The numbers that follow are not calculations or measurements: all are machine-learned estimates of what the specified method would give. Some random noise has been added.

Result for the interface between Cu(111) and MoSi-terminated Mo3Si(001) containing 7.4e14 atoms/cm² of F (remark: this method has passed no lab check, and failed one on pairs that react), ML-estimated r²SCAN+rVV10 level, relaxed work of adhesion: 1.0 J m⁻².
ML-estimated r²SCAN+rVV10 predicts the work of separation after relaxation for B-terminated VB2(0001) coated with Ba(110), with S at 4.0 atoms per nm² at the boundary (remark: this method has passed no lab check, and failed one on pairs that react) to be 2.8 J m⁻².
Using ML-estimated r²SCAN, we find that the relaxed separation work (lower of the values for leaving the impurity on the film or on the substrate) for the Cr(110)/Ta2C(01-11) junction incorporating 10.3 atoms/nm² of Cl (remark: not checked against measurements) is 0.9 J m⁻².
Note that the ML-estimated r²SCAN+rVV10 work of separation (relaxed, with the impurity staying on whichever surface gives the lower energy) for the Au(001)/TaN-terminated Ta2N(10-11) stack with 2.1e14 atoms/cm² of Ti between the layers (remark: this method has passed no lab check, and failed one on pairs that react) is about 3.21 J m⁻².
Estimated relaxed work of adhesion for the Co(0001)/Al-terminated Ti2AlN(0001) interface after the addition of 0.38 ML of O (remark: this method has passed no lab check, and failed one on pairs that react) (ML-estimated r²SCAN+rVV10): 2.3 J m⁻².
The ML-estimated r²SCAN interfacial work of separation (both surfaces relaxed, impurity retained by the one that binds it more strongly) for Mo(110)/V-terminated V3Si(001) with 6.9 N atoms per square nanometre between film and substrate (remark: not checked against measurements) is about 3.4 J m⁻².
At the ML-estimated r²SCAN level, the film-substrate work of separation (including relaxation, with the impurity remaining on the surface where it is more stable) for a film of Pt(111) on corundum-type Al2O3(0001) with a sheet density of 3.8e14 N atoms per cm² at the interface (remark: not checked against measurements) is 0.6 J m⁻².
The ML-estimated r²SCAN+rVV10 number for the relaxed work of separation (impurity left on the energetically preferred surface) of the Tl(0001)/Mo2C(110) interface with a sheet density of 8.4e14 Ti atoms per cm² (remark: this method has passed no lab check, and failed one on pairs that react) is about 2.4 J m⁻².
The predicted relaxed separation energy per unit area for an interface holding 3.6 atoms of O per square nanometre between Mo(110) and Ta3N5(110) (remark: this method failed its lab check), using ML-estimated r²SCAN+rVV10, is about 1.85 J m⁻².
ML-estimated r²SCAN puts the work of separation (relaxed, with the impurity staying on whichever surface gives the lower energy) for Ir(001)/Nb2C(01-11) with H at a coverage of 0.92 ML between film and substrate (remark: not checked against measurements) at 2.8 J m⁻².
